Every entry in this file is a machine-learned estimate of what the listed functional would return, not a calculated or measured result. Some random noise has been added.

For a complex of one Hf atom in an interstitial position and S at a site normally held by Si at nearest-neighbour separation in SiGe, the defect binding energy (pair and separate parts all uncharged, positive means bound) at the estimated HSE06 level of theory is 1.7 eV.
Question: For the Cr-on-Si substitution as a nearest neighbour of one W atom in place of a host Si atom in Si (Fd-3m), what is the pair binding strength (energy by which the neutral pair lies below its separate neutral constituents) in estimated HSE06? Answer: 1.8 eV.
The entry for CuAu(101) in contact with TaB(111) (CrB structure) across an interface containing 5.5 atoms of B per square nanometre (remark: this method has passed no lab check, and failed one on pairs that react) records the estimated r2SCAN+rVV10 work of separation as about 3.1 J/m².
With exchange and correlation described by estimated HSE06, the neutral complex binding energy for β-Ga2O3 with the Ga vacancy sitting right next to Re occupying one Ga site is 3.2 eV.
What does estimated HSE06 give for the neutral-pair binding energy of the nearest-neighbour configuration of the Zn_Si substitutional defect and one Sb atom in place of a host Si atom in SiGe, ordered as zinc blende (the real alloy is random)? about 1.7 eV.
For a system consisting of silicon containing Fe at an interstitial site attached to a vacancy with two Ge on neighbouring lattice sites, the estimated HSE06 neutral-interstitial binding energy is 4.10 eV.
The entry for germanium containing Zn at a site normally held by Ge and a substitutional P atom as nearest neighbours records the estimated HSE06 binding energy (energy released when two neutral defects form a neutral pair) as 1.95 eV.
Using estimated r2SCAN, we find that the segregation energy (best interface site versus semiconductor bulk, negative values favour pile-up) for the amorphous Al0.6Ti0.4O1.7/Si(001) interface with the B interstitial (remark: an idealized interface; a learned potential made the glass) is about -2.0 eV.
Next is interstitial H paired with an interstitial Zr atom at nearest-neighbour distance in rock-salt MgO, where estimated HSE06 puts the complex binding energy (sum of the two neutral formation energies minus that of the neutral pair) at 3.26 eV.
The predicted pairing energy (isolated neutral defects minus neutral pair, positive if bound) for the Pt-on-Si substitution and substitutional Ni on the Si site in adjacent positions in the SiGe, ordered as zinc blende (the real alloy is random) lattice, using estimated HSE06, is about 0.4 eV.
The pairing energy (isolated neutral defects minus neutral pair, positive if bound) obtained with estimated HSE06 for a complex of an extra Co atom between lattice sites and interstitial Cr at nearest-neighbour separation in Si is 1.4 eV.
When a single Cl interstitial at the boundary between Si(110) and a film of La (remark: an idealized interface) is treated with estimated r2SCAN, the interface segregation energy (referenced to the dopant inside the semiconductor, negative if the best interface site attracts it) is -5.6 eV.
For the Zr interstitial held at the vacancy-centred B3V cluster in silicon, the estimated HSE06 incremental binding energy (separate cluster and interstitial minus the combined complex, all neutral) is about 4.6 eV.
For reference, the estimated HSE06 total neutral-cluster binding energy for a complex of one vacancy and three N and one Ga on adjoining lattice sites in silicon is 8.92 eV.
For the Sn3V cluster in silicon with a single Cr interstitial attached, we find the estimated HSE06 capture energy (drop in energy on adding one neutral interstitial to the neutral cluster) to be 1.8 eV.
Using estimated HSE06, we find that the binding energy (separated minus paired, all defects neutral) for Pd at a site normally held by B paired with Bi at a site normally held by N at nearest-neighbour distance in cubic BN is 2.5 eV.
